Estimates from a network trained on simulations for possibly hypothetical materials

Within ML-HSE06 with spin–orbit coupling, the Zn₀.₆₂₅Mg₀.₃₇₅S₀.₉₃₇₅Te₀.₀₆₂₅/In₀.₁₂₅Al₀.₃₁₂₅Ga₀.₅₆₂₅As₀.₆₈₇₅P₀.₃₁₂₅ heterojunction, pseudomorphic on Ge(110) (remark: this method failed a lab check) is found to have a VBO (Zn₀.₆₂₅Mg₀.₃₇₅S₀.₉₃₇₅Te₀.₀₆₂₅ relative to In₀.₁₂₅Al₀.₃₁₂₅Ga₀.₅₆₂₅As₀.₆₈₇₅P₀.₃₁₂₅) of -1.2 eV.
the Ge/In₀.₆₈₇₅Al₀.₃₁₂₅P heterojunction, pseudomorphic on Ge(001) was studied in ML-HSE06 with spin–orbit coupling (remark: this method failed a lab check), where its VBO (Ge relative to In₀.₆₈₇₅Al₀.₃₁₂₅P) equals 1.1 eV.
Within ML-HSE06 with spin–orbit coupling, Al0.3125Ga0.6875Sb/In0.6875Al0.125Ga0.1875As on InP(001) (remark: this method failed a lab check) is found to have a VBO (Al₀.₃₁₂₅Ga₀.₆₈₇₅Sb relative to In₀.₆₈₇₅Al₀.₁₂₅Ga₀.₁₈₇₅As) of 0.8 eV.
Within ML-HSE06 with spin–orbit coupling, the Al₀.₄₃₇₅Ga₀.₅₆₂₅As₀.₄₃₇₅P₀.₅₆₂₅/Hg₀.₁₈₇₅Zn₀.₃₇₅Mg₀.₄₃₇₅S heterojunction, pseudomorphic on GaAs(110) (remark: this method failed a lab check) is found to have a VBO (Al₀.₄₃₇₅Ga₀.₅₆₂₅As₀.₄₃₇₅P₀.₅₆₂₅ relative to Hg₀.₁₈₇₅Zn₀.₃₇₅Mg₀.₄₃₇₅S) of 1.3 eV.
the Si₀.₂₈₁₂₅Ge₀.₇₁₈₇₅/Si₀.₇₅Ge₀.₂₅ heterojunction, pseudomorphic on Si(001) was studied in ML-HSE06 with spin–orbit coupling (remark: this method failed a lab check), where its VBO (Si₀.₂₈₁₂₅Ge₀.₇₁₈₇₅ relative to Si₀.₇₅Ge₀.₂₅) equals 0.5 eV.
Within ML-HSE06 with spin–orbit coupling, the In₀.₄₃₇₅Ga₀.₅₆₂₅Sb/In₀.₅Al₀.₅Sb heterojunction, pseudomorphic on CdTe(001) (remark: this method failed a lab check) is found to have a VBO (In₀.₄₃₇₅Ga₀.₅₆₂₅Sb relative to In₀.₅Al₀.₅Sb) of 0.3 eV.
the Si₀.₉₃₇₅Ge₀.₀₆₂₅/Sn heterojunction, pseudomorphic on Si₀.₇₅Ge₀.₂₅(110) was studied in ML-HSE06 with spin–orbit coupling (remark: this method failed a lab check), where its VBO (Si₀.₉₃₇₅Ge₀.₀₆₂₅ relative to Sn) equals -1.1 eV.
Within ML-HSE06 with spin–orbit coupling, Hg0.5625Cd0.4375S/In0.125Al0.875As0.6875Sb0.3125 on GaAs(001) (remark: this method failed a lab check) is found to have a VBO (Hg₀.₅₆₂₅Cd₀.₄₃₇₅S relative to In₀.₁₂₅Al₀.₈₇₅As₀.₆₈₇₅Sb₀.₃₁₂₅) of -1.0 eV.